Surrogate-model predictions

HfZrO4 (Pc), Be_Hf-Na_i complex, an ordered alloy / ML-predicted HSE06 / energy lowering upon pairing, Be_Hf(0) + Na_i(+1) → Be_Hf–Na_i(+1): 1.2 eV
cubic BAs (F-43m), B vacancy beside Ti at a B site / ML-estimated HSE06 / pair binding energy at total charge +1: 0.68 eV
zinc-blende SiGe, hydrogen atom at an interstitial site beside an iron atom at an interstitial site, an ordered alloy / surrogate HSE06 / binding energy (positive if they attract) (Fe_i(+1) + H_i(-1) → Fe_i–H_i(0)): 0.95 eV
zinc-blende GaP (F-43m), Sn_Ga-Zn_Ga complex / ML-predicted HSE06 / binding energy with pair and constituents neutral: 2.6 eV
alpha-Al2O3, complex of Sn at an Al site and a Mn_i interstitial / ML-estimated HSE06 / binding energy of the complex formed via Sn_Al(-1) + Mn_i(0) → Sn_Al–Mn_i(-1): 0.86 eV
InGaZnO4 (P2/m), nearest-neighbour pair of Na substituting for Zn and a single Nb atom replacing Zn, an ordered alloy / estimated HSE06 / binding energy (positive if they attract) (Na_Zn(-1) + Nb_Zn(+3) → Na_Zn–Nb_Zn(+2)): 1.2 eV
2H-WS2 (P63/mmc), substitutional Be on the W site immediately neighbouring a single O interstitial / estimated HSE06 / complex binding energy with E_F at the valence band's top: 1.26 eV
B4 ZnO, sulfur on the oxygen site next to an extra, interstitial chlorine atom / ML-estimated HSE06 / energy gain upon S_O(0) + Cl_i(+1) → S_O–Cl_i(+1): 0.07 eV
rhombohedral perovskite LaAlO3, Al on La's site next to Y on Al's site / ML-HSE06 / binding energy of the complex formed via Al_La(0) + Y_Al(0) → Al_La–Y_Al(0): 0.52 eV
2H-MoS2 (P63/mmc), Mn interstitial directly beside the Cl_S substitutional defect / ML-predicted HSE06 / binding energy (positive if they attract) (Fermi level at the valence band's top): -0.8 eV
2H-AlN, complex of Si at a site normally held by Al and the Ga_N substitutional defect at nearest-neighbour separation / ML-predicted HSE06 / equilibrium binding energy at mid-gap: 0.74 eV
diamond-cubic Ge (Fd-3m), single Cu interstitial and the Al-on-Ge substitution side by side / ML-estimated HSE06 / charge-conserving binding energy for Al_Ge(-1) + Cu_i(+1) → Al_Ge–Cu_i(0): 0.42 eV
α-quartz SiO2, nearest-neighbor pair of sodium in place of one silicon atom and magnesium on the silicon site / estimated HSE06 / fixed-charge binding energy (q = -1): 3.98 eV
In0.5Ga0.5As, with In and Ga in alternate (001) planes (the real alloy is mostly random), nearest-neighbour configuration of substitutional Sc on the In site and Te on the As sublattice / estimated HSE06 / binding energy (positive if they attract) (Sc_In(0) + Te_As(+1) → Sc_In–Te_As(+1)): 0.05 eV
β-Ga2O3, sodium atom at an interstitial site beside lithium at a gallium site / ML-HSE06 / binding energy (positive if they attract) (Fermi level at the host's own trapped hole's level): 0.28 eV
orthorhombic Si2N2O, P_Si substitutional defect and Ti occupying one Si site on neighbouring sites / ML-HSE06 / energy released by the reaction P_Si(+1) + Ti_Si(-1) → P_Si–Ti_Si(0): 1.22 eV
A-La2O3, Li_La-Cu_i complex / surrogate HSE06 / energy released by the reaction Li_La(-2) + Cu_i(+1) → Li_La–Cu_i(-1): 1.12 eV
polar orthorhombic HfO2, I_O substitution paired with Si replacing a Hf atom / estimated HSE06 / neutral binding energy: 1.9 eV
hexagonal BN, nearest-neighbor pair of titanium in place of one boron atom and an iron atom occupying a boron site / surrogate HSE06 / pair binding energy at total charge 0: 1.33 eV
quartz-type GeO2, complex of Zn in place of one Ge atom and a V_Ge vacancy / ML-estimated HSE06 / defect-pair binding energy for Zn_Ge(+1) + v_Ge(0) → Zn_Ge–v_Ge(+1): 2.56 eV
cubic ZnS, oxygen interstitial beside iron substituting for zinc / ML-predicted HSE06 / binding energy of the complex formed via Fe_Zn(0) + O_i(0) → Fe_Zn–O_i(0): 0.32 eV
C-type Sc2O3, complex of substitutional B on the Sc sublattice and Zr on the Sc site / estimated HSE06 / neutral-state association energy: 0.56 eV
Cu2O (Pn-3m), extra N atom between lattice sites immediately neighbouring a vacancy left by a missing Cu atom / ML-predicted HSE06 / binding energy when E_F lies at the valence band's top: 3.01 eV
zinc-blende GaAs (F-43m), Se on As's site next to Sn on Ga's site / ML-HSE06 / defect-pair binding energy for Se_As(+1) + Sn_Ga(+1) → Se_As–Sn_Ga(+2): -0.48 eV
4H-SiC (P63mc), nearest-neighbour configuration of an interstitial F atom and Ni at an interstitial site / surrogate HSE06 / energy gain upon F_i(-1) + Ni_i(0) → F_i–Ni_i(-1): 0.48 eV
bixbyite Y2O3, K_Y-Sn_Y complex / ML-HSE06 / binding energy (positive if they attract) (K_Y(0) + Sn_Y(+1) → K_Y–Sn_Y(+1)): 0.78 eV
zinc-blende CdTe (F-43m), vacancy on the Te sublattice and a single Fe atom replacing Cd on neighbouring sites / ML-estimated HSE06 / binding energy (positive if they attract) (Fe_Cd(0) + v_Te(+2) → Fe_Cd–v_Te(+2)): 0.2 eV
anatase (TiO2), Y_Ti-Co_i complex / ML-HSE06 / E_B (neutral): 2.84 eV
silicon, extra, interstitial Si atom beside a Si interstitial / ML-estimated HSE06 / binding energy at E_F = mid-gap: 3.29 eV
wurtzite GaN, Se_N-F_i complex / ML-HSE06 / binding energy, neutral complex from neutral partners: 3.19 eV
monoclinic ZrO2 (P21/c), substitutional P on the Zr site in the first coordination shell of a single F interstitial / surrogate HSE06 / fixed-charge binding energy for P_Zr(-1) + F_i(-1) → P_Zr–F_i(-2): 0.36 eV
diamond, Ge on C's site next to a vacancy of C / ML-HSE06 / E_B (neutral): 6.32 eV